Estimates from a network trained on simulations for known or invented materials.

ML-r²SCAN+rVV10 predicts that glassy Si29.2B13.1O16.7N40.9 (remark: a learned potential made the glass) has an energy of formation from the elements of -1.46 eV per atom.

ML-r²SCAN gives cesium niobium oxide (CsNbO3) (space group P21/c) (calculated at 300 K) an isotopically pure lattice thermal conductivity of 0.97 W/(m·K).

ML-r²SCAN, quasi-harmonic to first order gives CoGa3Zn3AlEr8La8 (space group P63mc) a r2SCAN-calculated average linear thermal expansivity at T = 300 K of 11.2 ppm/K.

ML-r²SCAN predicts that lanthanum platinum tin silicide (LaPtSnSi2) (space group I4mm) has a bulk modulus B of 105 GPa.

ML-r²SCAN predicts that a TaC/AlGaSb2(001) Schottky junction has an interface energy E_int of 1.51 J/m2.

ML-r²SCAN+rVV10 gives indium aluminum bromide (InAlBr4) (space group P21/m) an effective mass of holes of 1.84 m_0.

ML-r²SCAN predicts that Mg dissolved in Cu at 650 K has a ΔG_seg (bulk → GB) of -0.46 eV.

ML-r²SCAN gives Ra2La2Cu2Ti2O11 (space group P4/mmm) an estimated band gap of 0.44 eV.

ML-r²SCAN with HSE06's shift predicts that glassy Nb15.3Si9.6Al7O68.1 (remark: a learned potential made the glass; this method failed a lab check) has an estimated E_Tauc of 4.46 eV.

ML-r²SCAN gives Sr2TiO(SbO4)2 (space group Cc) an estimated band gap of 2.78 eV.

ML-HSE06 + spin-orbit coupling predicts that the junction between InxGa1−xAs (x = 0.5) and In0.5625Al0.4375As0.75Sb0.25 on InAs(110) (remark: this method failed a lab check) has a valence band step from In0.5625Al0.4375As0.75Sb0.25 to In0.5Ga0.5As of 0.06 eV.

ML-r²SCAN with HSE06 band edges predicts that a W_Te center in W2BaTeO9 (space group P21) (remark: further charges may be stable) has a (+1/0) charge transition level above the VBM of 3.63 eV.